Machine-learning estimates, not calculations

We ran estimated r2SCAN+rVV10 on P4/mmm FePt(001) on I4/mcm Zr2Si(101) and found that its ideal work of separation (W_sep) is 4.27 J/m².

We ran estimated r2SCAN+rVV10 on a Ni3Sn4 (001)/MnO2 (100) stack (remark: this method failed a lab check: work of separation) and found that its ideal work of separation (W_sep) is 1.58 J/m².

When a NbRu (101)/CuInS2 (110) stack is calculated with estimated r2SCAN+rVV10 (remark: this method failed a lab check: work of separation), the ideal work of separation (W_sep) is 2.6 J/m².

When a SrHg (111)/Hf3Al3C5 (0001) stack is calculated with estimated r2SCAN+rVV10, the ideal work of separation (W_sep) is 1.9 J/m².

We ran estimated r2SCAN+rVV10 on a PdGa (100)/V3Ge (100) stack and found that its ideal work of separation (W_sep) is 3.75 J/m².

We ran estimated r2SCAN+rVV10 on Fm-3m DyH2(111) on R-3m RbSmS2(0001) (remark: this method failed a lab check: work of separation) and found that its ideal work of separation (W_sep) is 0.1 J/m².

We ran estimated r2SCAN+rVV10 on an AlTi4N3 (0001)/PbF4 (001) stack (remark: this method failed a lab check: work of separation) and found that its ideal work of separation (W_sep) is 8.33 J/m².

When an Au (100)/ZnAl2O4 (100) stack is calculated with estimated r2SCAN+rVV10 (remark: this method failed a lab check: work of separation), the ideal work of separation (W_sep) is 1.04 J/m².

When Fm-3m Cu(100) on P63mc MgTe(11-20) is calculated with estimated r2SCAN+rVV10 (remark: this method failed a lab check: work of separation), the ideal work of separation (W_sep) is 1.09 J/m².

We ran estimated r2SCAN+rVV10 on a MgIn2S4 (100)/MnSe (100) stack and found that its ideal work of separation (W_sep) is 0.72 J/m².

We ran estimated r2SCAN+rVV10 on a HfPdSn (110)/BeO (10-10) stack and found that its ideal work of separation (W_sep) is 1.25 J/m².

When a Mo3Al2C (100)/RbCl (100) stack is calculated with estimated r2SCAN+rVV10 (remark: this method failed a lab check: work of separation), the ideal work of separation (W_sep) is 0.66 J/m².

When I-42d CuGaTe2(110) on I-42d CdSnP2(110) is calculated with estimated r2SCAN+rVV10, the ideal work of separation (W_sep) is 1.32 J/m².

When a Hf5Ge3 (10-10)/Sn (110) stack is calculated with estimated r2SCAN+rVV10, the ideal work of separation (W_sep) is 2.72 J/m².

When P63/mmc InSe(0001) on I41/amd YVO4(100) is calculated with estimated r2SCAN+rVV10, the ideal work of separation (W_sep) is 0.29 J/m².

We ran estimated r2SCAN+rVV10 on a LiC (011)/t-ZrO2 (001) stack and found that its ideal work of separation (W_sep) is 0.81 J/m².